Estimates, from a fitted model

# ML-estimated elastic stiffness constant C44 [GPa]
Zr2Ni3Fe: 64
Ru0.97In0.03S2: 102
Ta0.88Cr0.12: 71
Cd2Te3Hg: 13.6
Yb0.96As0.04Te: 20.9
Cs5I9 (R-3c): 4.68
O0.1Ar0.9 (Fm-3m): 3.33
CuAg4: 54
Mg0.79Ni0.21O: 134
Pt0.94Rh0.06: 79
molybdenum dinitride: 178
Nb0.75V0.25: 28.2
SrRu2PbO6: 68
SrTi0.84Zr0.16O3: 107
Rb2SeBr6: 9.4
Ba3YH9: 17.7
Te0.6Se0.4O2: 24.4
AlAu: 57
Mg2Au0.1Ge0.9: 42.5
Mn3Al2(GeO4)3: 89
fluorine: 1.66
Ni1.09Ti0.91: 44.6
Te0.9Sn0.1: 20.3
ICl0.85Br0.15: 6.3
Pb0.98Fe0.02S: 19.4
Co6.32Mo0.22Al0.8W0.66 (Pm-3m): 158
Mg0.42Fe0.58O: 81
In0.8Ga0.2N (P63mc): 58
Mn2.43Fe0.47Sr0.12Al0.99Ga0.99Sn3O12: 71
V0.94Ta0.06: 36.6
CsBaF3: 13.8
MgGe2: 25.3